Calculated results with some random noise added

{"compound": "o-HfO2", "space_group": "Pca21", "system": "first-neighbour pair formed by the Si_Hf substitutional defect and Zr occupying one Hf site", "method": "approximate HSE06", "energy of the +1/0 transition above the valence band top [eV]": 1.43}
{"compound": "bixbyite In2O3", "system": "single Al atom replacing In adjacent to one H atom in an interstitial position", "method": "approximate HSE06", "binding energy (Fermi level at mid-gap) [eV]": 0.39}
{"compound": "wurtzite GaN", "space_group": "P63mc", "system": "nearest-neighbor pair of a H_i interstitial and a Ge atom occupying a Ga site", "method": "approximate HSE06", "binding energy of the 0 complex [eV]": 0.74}
{"compound": "silicon", "system": "1NN complex of one O atom in an interstitial position with one N atom in place of a host Si atom", "method": "approximate HSE06", "E_C − ε(+1/0) [eV]": 0.58}
{"compound": "monoclinic Ga2O3", "system": "C occupying one O site adjacent to Sn occupying one Ga site", "method": "approximate HSE06", "remark": "C_O–Sn_Ga(+5) may not be converged", "energy of the +5/+1 transition above the valence band top [eV]": 2.2}
{"compound": "bixbyite Y2O3", "system": "calcium at an yttrium site", "method": "approximate HSE06", "remark": "the host may rearrange around Ca_Y(+1)", "distance of the +1/0 level below the conduction band [eV]": 5.33}
{"compound": "Hf0.5Zr0.5O2 in hafnia's polar orthorhombic form, with Hf and Zr in alternate (001) planes", "system": "substitutional strontium on the hafnium sublattice paired with a V_O vacancy", "method": "approximate HSE06", "ε(0/-1) − E_V [eV]": 4.41}
{"compound": "Cu2O", "space_group": "Pn-3m", "system": "Ga_int with charge +1, cuprite", "method": "approximate r2SCAN", "migration barrier (in all three dimensions) [eV]": 0.43}
{"compound": "cubic InP", "space_group": "F-43m", "system": "one N atom in place of a host P atom in the first coordination shell of substitutional Sn on the In site", "method": "approximate HSE06", "thermodynamic +1/0 level above the valence band [eV]": 1.13}
{"compound": "zinc-blende ZnS", "system": "vacancy of Zn next to a vacancy of Zn", "method": "approximate HSE06", "remark": "v_Zn–v_Zn(0) can rearrange into a lower defect; v_Zn–v_Zn can rearrange into a lower defect", "charge-neutral pair binding energy [eV]": 1.03}
{"compound": "Co", "space_group": "P63/mmc", "system": "Co-site Ti with an adjacent Co vacancy, hcp", "method": "approximate r2SCAN", "rate-limiting migration barrier (in all three dimensions) [eV]": 1.38}
{"compound": "2H-AlN", "system": "Ca on Al's site next to Si on Al's site", "method": "approximate HSE06", "binding energy with the Fermi level at mid-gap [eV]": 0.91}
{"compound": "TiO2", "system": "Be interstitial with charge +2, anatase", "method": "approximate r2SCAN", "migration enthalpy (in all three dimensions) [eV]": 1.27}
{"compound": "Si2N2O", "space_group": "Cmc21", "system": "Co migration by the interstitial mechanism, orthorhombic, charge 0, unpaired electrons: 1", "method": "approximate HSE06", "long-range migration barrier (along [0 0 1]) [eV]": 0.8}
{"compound": "InGaZnO4", "space_group": "P2/m", "system": "Al_Ga-Mg_Zn complex, an ordered alloy", "method": "approximate HSE06", "binding energy (attraction positive) for Al_Ga(0) + Mg_Zn(0) → Al_Ga–Mg_Zn(0) [eV]": 0.14}
{"compound": "2H-WS2", "space_group": "P63/mmc", "system": "empty W lattice site next to the Cl_S substitutional defect", "method": "approximate HSE06", "pair binding energy at total charge -2 [eV]": 2.42}
{"compound": "BN", "space_group": "F-43m", "system": "complex of Si on the B site and a V_N vacancy", "method": "approximate HSE06", "remark": "v_N can rearrange into a lower defect", "complex binding energy for total charge -1 [eV]": 6.36}
{"compound": "beta-Si3N4", "space_group": "P63/m", "system": "Hf_Si-O_N pair", "method": "approximate HSE06", "remark": "some electrons of Hf_Si(-2) may be the host's own; the host may rearrange around O_N(-1)", "association energy for Hf_Si(-2) + O_N(-1) → Hf_Si–O_N(-3) [eV]": 2.19}
{"compound": "4H-SiC", "system": "nearest-neighbor pair of a Si_C substitution and chlorine in place of one carbon atom", "method": "approximate HSE06", "binding energy (positive if they attract) (between neutral defects) [eV]": -0.23}
{"compound": "AlAs", "system": "S_As with a neighbouring V_As [+2], zinc-blende", "method": "approximate r2SCAN", "remark": "The guest and the vacancy have formal charges of one sign, so they may repel, and be kept together only by the definition", "kinetic barrier to long-range diffusion (in all three dimensions) [eV]": 2.07}
{"compound": "2H-WSe2", "system": "P on Se's site next to Ta on W's site", "method": "approximate HSE06", "pair binding energy (P_Se(0) + Ta_W(-1) + h⁺ → P_Se–Ta_W(0)) [eV]": 0.22}
{"compound": "m-ZrO2", "system": "Al on Zr's site next to Si on Zr's site", "method": "approximate HSE06", "remark": "the host may rearrange around Al_Zr–Si_Zr(+2); the host may rearrange around Al_Zr(+1)", "binding energy (positive if they attract) (Al_Zr(+1) + Si_Zr(+1) → Al_Zr–Si_Zr(+2)) [eV]": 0.82}
{"compound": "Al2O3", "space_group": "R-3c", "system": "S hopping via vacancies, corundum, on O's site, paired with a vacancy of O, charge +2", "method": "approximate r2SCAN", "migration barrier (in all three dimensions) [eV]": 2.34}
{"compound": "La2O3", "system": "Na(i) carrying total charge +1, hexagonal", "method": "approximate HSE06", "migration barrier (within the (0 0 1) plane) [eV]": 1.35}
{"compound": "zircon, ZrSiO4", "system": "F on O's site next to a vacancy of Si", "method": "approximate HSE06", "remark": "F_O–v_Si(+1) can rearrange into a lower defect; the host may rearrange around F_O–v_Si(+1); F_O–v_Si can rearrange into a lower defect; v_Si(0) can rearrange into a lower defect; the host may rearrange around v_Si(0); v_Si can rearrange into a lower defect", "binding energy of the complex formed via F_O(+1) + v_Si(0) → F_O–v_Si(+1) [eV]": 2.33}
{"compound": "zinc-blende BAs", "system": "complex of an As_B substitution and As substituting for B", "method": "approximate HSE06", "+2/+1 thermodynamic level (from VBM) [eV]": 0.74}
{"compound": "ZnTe", "space_group": "F-43m", "system": "nearest-neighbour configuration of N substituting for Te and P substituting for Te", "method": "approximate HSE06", "energy released by the reaction N_Te(-1) + P_Te(-1) → N_Te–P_Te(-2) [eV]": 0.21}
{"compound": "B4 ZnO", "system": "Sn at a site normally held by Zn next to a vacant O site", "method": "approximate HSE06", "remark": "Sn_Zn–v_O(+4) may not be converged", "charge-conserving binding energy for Sn_Zn(+2) + v_O(+2) → Sn_Zn–v_O(+4) [eV]": -2.01}
{"compound": "GaSb", "system": "Si_int^0, zinc-blende", "method": "approximate r2SCAN", "energy barrier for diffusion (excluding formation) (in all three dimensions) [eV]": 0.36}
{"compound": "GaP", "space_group": "F-43m", "system": "interstitial Ca diffusion, zinc-blende, charge +2", "method": "approximate HSE06", "rate-limiting migration barrier (in all three dimensions) [eV]": 1.92}
{"compound": "MgO", "space_group": "Fm-3m", "system": "B_Mg substitution next to a Ti atom occupying a Mg site", "method": "approximate HSE06", "remark": "B_Mg–Ti_Mg can rearrange into a lower defect", "binding energy for B_Mg(+1) + Ti_Mg(0) → B_Mg–Ti_Mg(+1) [eV]": 0.06}
{"compound": "quartz (SiO2)", "space_group": "P3221", "system": "O monovacancy next to a single Al atom replacing Si", "method": "approximate HSE06", "defect-pair binding energy for Al_Si(-1) + v_O(+2) → Al_Si–v_O(+1) [eV]": 2.9}